ML estimates for real and hypothetical materials (not simulated directly).

YIr2Al3 (P6/mmm), (10-10) surface / ML-r2SCAN+rVV10 / E_surf: 1.76 J/m²
HgTiO3 (P4mm), (111) surface / ML-DFT (PBEsol) / E_surf: 0.76 J/m²
monoclinic AgRb2F4 (P21/c, no. 14), (100) surface plane / ML-DFT (r2SCAN) / E_surf: 0.24 J/m²
cubic In3Np (Pm-3m, no. 221), (110) surface plane / ML-DFT (PBEsol) / E_surf: 1.13 J/m²
tetragonal SnZnTl2Po4 (I-42m, no. 121), (321) surface plane / ML-r2SCAN+rVV10 / E_surf: 0.34 J/m²
orthorhombic Pt13Ni3 (Amm2, no. 38), (010) surface plane / ML-DFT (r2SCAN) / E_surf: 1.89 J/m²
tetragonal SrGe2SnTe4 (I4/mmm, no. 139), (101) surface plane / ML-DFT (r2SCAN) / E_surf: 0.24 J/m²
tetragonal CaWO4 (calcium tungstate) (P4/mmm, no. 123), (100) surface plane / ML-DFT (r2SCAN) / E_surf: 0.40 J/m²
orthorhombic Zr2MgAs3 (Pnma, no. 62), (203) surface plane / ML-DFT (r2SCAN) / E_surf: 0.78 J/m²
orthorhombic ZrNiFe2 (Pnma, no. 62), (001) surface plane / ML-DFT (r2SCAN) / E_surf: 2.19 J/m²
KSnBr3 (Pnma), (010) surface / ML-r2SCAN+rVV10 / E_surf: 0.22 J/m²
trigonal Na2ZnCl4 (sodium tetrachlorozincate) (P3m1, no. 156), (0001) surface plane / ML-DFT (r2SCAN) / E_surf: 0.06 J/m²
trigonal LaCdSiI3 (P3m1, no. 156), (0001) surface plane / ML-DFT (r2SCAN) / E_surf: 0.03 J/m²
hexagonal InCoZr (P-62m, no. 189), (21-30) surface plane / ML-r2SCAN+rVV10 / E_surf: 1.98 J/m²
CuPd2Te2 (C2), (110) surface / ML-DFT (r2SCAN) / E_surf: 0.45 J/m²
tetragonal Al2Au9La (I41/amd, no. 141), (101) surface plane / ML-DFT (r2SCAN) / E_surf: 0.93 J/m²
orthorhombic CoPSe (cobalt phosphoselenide) (Pbca, no. 61), (001) surface plane / ML-DFT (r2SCAN) / E_surf: 0.73 J/m²
KNa2AlO3 (Pnma), (110) surface / ML-DFT (r2SCAN) / E_surf: 0.82 J/m²
tetragonal AlCo2Ta2Ge (P-4m2, no. 115), (113) surface plane / ML-DFT (r2SCAN) / E_surf: 2.40 J/m²
tetragonal Rh9RuV2 (P4/mmm, no. 123), (312) surface plane / ML-DFT (r2SCAN) / E_surf: 2.62 J/m²
triclinic Cs2FrSi6B3O18 (P-1, no. 2), (1-11) surface plane / ML-DFT (r2SCAN) / E_surf: 0.73 J/m²
orthorhombic SrPbO3 (strontium plumbate) (Pnma, no. 62), (101) surface plane / ML-DFT (r2SCAN) / E_surf: 1.02 J/m²
monoclinic GeH4 (germane) (P21, no. 4), (100) surface plane / ML-r2SCAN+rVV10 / E_surf: 0.06 J/m²
cubic InHfAg2 (Fm-3m, no. 225), (111) surface plane / ML-DFT (r2SCAN) / E_surf: 1.17 J/m²